triclinic Mg4Cu8Sn3PbSe16 in P-1, No. 2 by ML-r2SCAN+rVV10 shifted to the HSE06 gap -> ideal solar conversion efficiency of a 0.5 micron thick PV cell without phonon-assisted absorption 30.6 %
monoclinic Sc16AgN6Cl31 in P2/c, No. 13 by ML-r2SCAN shifted to the HSE06 gap -> ideal solar conversion efficiency of a 0.5 micron thick PV cell without phonon-assisted absorption 0.9 %
ZrSe2Cl2 in P-1 by ML-r2SCAN+rVV10 shifted to the HSE06 gap -> ideal solar conversion efficiency of a 0.5 micron thick PV cell without phonon-assisted absorption 17.5 %
trigonal BaReScO6 in P-31c, No. 163 by ML-r2SCAN shifted to the HSE06 gap -> ideal solar conversion efficiency of a 0.5 micron thick PV cell without phonon-assisted absorption 0.8 %
Cs6Y6Hf2SiS18 in C2/m by ML-r2SCAN+rVV10 shifted to the HSE06 gap -> ideal solar conversion efficiency of a 0.5 micron thick PV cell without phonon-assisted absorption 2.8 %
rhombohedral CsSr3SbO6 in R-3c, No. 167 by ML-r2SCAN shifted to the HSE06 gap -> ideal solar conversion efficiency of a 0.5 micron thick PV cell without phonon-assisted absorption 0.0 %
Ag3FeS3 in Cmce by ML-r2SCAN+rVV10 shifted to the HSE06 gap -> ideal solar conversion efficiency of a 0.5 micron thick PV cell without phonon-assisted absorption 20.8 %
rhombohedral K3MgB5O10 in R-3c, No. 167 by ML-r2SCAN shifted to the HSE06 gap -> ideal solar conversion efficiency of a 0.5 micron thick PV cell without phonon-assisted absorption 0.0 %
monoclinic Be6RhAs2Br3 in C2/m, No. 12 by ML-r2SCAN+rVV10 shifted to the HSE06 gap -> ideal solar conversion efficiency of a 0.5 micron thick PV cell without phonon-assisted absorption 13.7 %
triclinic Sc3Fe(LuO3)4 in P-1, No. 2 by ML-r2SCAN+U shifted to the HSE06 gap -> ideal solar conversion efficiency of a 0.5 micron thick PV cell without phonon-assisted absorption 0.1 %
tetragonal SiF4 in I41/amd, No. 141 by ML-r2SCAN shifted to the HSE06 gap -> ideal solar conversion efficiency of a 0.5 micron thick PV cell without phonon-assisted absorption 0.0 %
Ca2AlTiO5 in Cc by ML-r2SCAN+U shifted to the HSE06 gap -> ideal solar conversion efficiency of a 0.5 micron thick PV cell without phonon-assisted absorption 12.0 %
cubic Tl2CsMoF6 in Fm-3m, No. 225 by ML-r2SCAN+U shifted to the HSE06 gap -> ideal solar conversion efficiency of a 0.5 micron thick PV cell without phonon-assisted absorption 0.3 %
trigonal K3NaOs2O8 in P-3m1, No. 164 by ML-r2SCAN shifted to the HSE06 gap+SOC -> ideal solar conversion efficiency of a 0.5 micron thick PV cell without phonon-assisted absorption 13.5 %
cubic RbTaN2 in Fd-3m, No. 227 by ML-r2SCAN shifted to the HSE06 gap -> ideal solar conversion efficiency of a 0.5 micron thick PV cell without phonon-assisted absorption 7.7 %
monoclinic C2H8MnN10 in P21, No. 4 by ML-r2SCAN+rVV10 shifted to the HSE06 gap -> ideal solar conversion efficiency of a 0.5 micron thick PV cell without phonon-assisted absorption 0.2 %
monoclinic LaBi3Mn4O12 in Pm, No. 6 by ML-r2SCAN+U shifted to the HSE06 gap -> ideal solar conversion efficiency of a 0.5 micron thick PV cell without phonon-assisted absorption 15.5 %
Na2Mn3(HPO3)4 in R-3m by ML-r2SCAN+U shifted to the HSE06 gap -> ideal solar conversion efficiency of a 0.5 micron thick PV cell without phonon-assisted absorption 0.0 %
tetragonal Sr5As2OSe in P4/mmm, No. 123 by ML-r2SCAN+rVV10 shifted to the HSE06 gap -> ideal solar conversion efficiency of a 0.5 micron thick PV cell without phonon-assisted absorption 23.5 %
NaCuCdF6 in P-31c by ML-r2SCAN shifted to the HSE06 gap -> ideal solar conversion efficiency of a 0.5 micron thick PV cell without phonon-assisted absorption 0.0 %
monoclinic GeI3 in C2, No. 5 by ML-r2SCAN+rVV10 shifted to the HSE06 gap -> ideal solar conversion efficiency of a 0.5 micron thick PV cell without phonon-assisted absorption 6.9 %
tetragonal Sr2SeS in P4/mmm, No. 123 by ML-r2SCAN+rVV10 shifted to the HSE06 gap -> ideal solar conversion efficiency of a 0.5 micron thick PV cell without phonon-assisted absorption 0.8 %
CuCoO3 in P-1 by ML-r2SCAN+U shifted to the HSE06 gap -> ideal solar conversion efficiency of a 0.5 micron thick PV cell without phonon-assisted absorption 24.0 %
triclinic HfMg3Be21Hg7F48 in P-1, No. 2 by ML-r2SCAN+rVV10 shifted to the HSE06 gap -> ideal solar conversion efficiency of a 0.5 micron thick PV cell without phonon-assisted absorption 14.1 %